Approximate values from a learned model for known or invented materials (not first-principles results)

compound & symmetry & functional & onset of direct absorption at 1 per μm [eV] \\
\hline
Ag2Li3Te3As5O22 & #2 & ML-r2SCAN shifted to the HSE06 gap & 3.9 \\
NaAsF4 & #15 & ML-r2SCAN+rVV10 shifted to the HSE06 gap & 6.4 \\
Bi4Ni3MoO12 & P4/mmm & ML-r2SCAN+U shifted to the HSE06 gap & 2.5 \\
Cr3Ba5O12F & #173 & ML-r2SCAN+U shifted to the HSE06 gap & 2.2 \\
francium thallium fluoride FrTlF2 & #26 & ML-r2SCAN shifted to the HSE06 gap & 4.2 \\
lithium zinc niobium sulfide Li3Zn4NbS8 & #3 & ML-r2SCAN shifted to the HSE06 gap & 2.8 \\
strontium nickel indium oxide SrNi2In8O15 & #36 & ML-r2SCAN+U shifted to the HSE06 gap & 3.2 \\
Ba3Y4O9 & R-3m & ML-r2SCAN shifted to the HSE06 gap & 5.2 \\
Gd3Bi5O12 & I-43m & ML-r2SCAN shifted to the HSE06 gap & 4.1 \\
CaY4HfO9 & Pmmn & ML-r2SCAN shifted to the HSE06 gap & 5.7 \\
yttrium orthovanadate & #13 & ML-r2SCAN shifted to the HSE06 gap & 4.0 \\
CaP & Pbca & ML-r2SCAN+rVV10 shifted to the HSE06 gap & 1.8 \\
LaHI2 & P63/mmc & ML-r2SCAN+rVV10 shifted to the HSE06 gap & 4.1 \\
Hg3CaI6Br2 & #155 & ML-r2SCAN+rVV10 shifted to the HSE06 gap & 3.1 \\
magnesium technetium chloride MgTcCl6 & #12 & ML-r2SCAN+rVV10 shifted to the HSE06 gap & 3.1 \\
C17H13BrLa4O2S & #2 & ML-r2SCAN+rVV10 shifted to the HSE06 gap & 3.5 \\
calcium tin sulfide CaSn3S6 & #11 & ML-r2SCAN+rVV10 shifted to the HSE06 gap & 1.2 \\
SbAs5O14 & #62 & ML-r2SCAN shifted to the HSE06 gap & 4.6 \\
K2AsO2(OH) & Pnma & ML-r2SCAN shifted to the HSE06 gap & 6.0 \\
barium magnesium tin selenide BaMgSn2Se6 & #162 & ML-r2SCAN+rVV10 shifted to the HSE06 gap & 1.9 \\
HfBa7Si7O23 & #4 & ML-r2SCAN shifted to the HSE06 gap & 6.7 \\
magnesium hydroxyfluoride & #15 & ML-r2SCAN+rVV10 shifted to the HSE06 gap & 7.1 \\
rubidium lanthanum fluoride Rb3LaF6 & #14 & ML-r2SCAN shifted to the HSE06 gap & 8.6 \\
Sr2InO7H7 & #15 & ML-r2SCAN shifted to the HSE06 gap & 5.5 \\
Rb2ZnTe2O8 & #14 & ML-r2SCAN shifted to the HSE06 gap & 4.4 \\
Sr3Ta2SeO4F10 & #43 & ML-r2SCAN+rVV10 shifted to the HSE06 gap & 5.4 \\
In2Hg3Te8As3Se3 & Pmn21 & ML-r2SCAN+rVV10 shifted to the HSE06 gap & 1.1 \\
strontium neodymium scandium oxide Sr2NdScO5 & #4 & ML-r2SCAN+U shifted to the HSE06 gap & 5.4 \\
potassium mercury fluoride K2HgF5 & #15 & ML-r2SCAN shifted to the HSE06 gap & 1.9 \\
C2H8AuClN4S2 & #15 & ML-r2SCAN+rVV10 shifted to the HSE06 gap & 4.0 \\
Bi2Se3O12 & #148 & ML-r2SCAN shifted to the HSE06 gap + spin-orbit coupling & 4.4 \\
indium tin selenide In2Sn3Se9 & #2 & ML-r2SCAN+rVV10 shifted to the HSE06 gap & 1.5 \\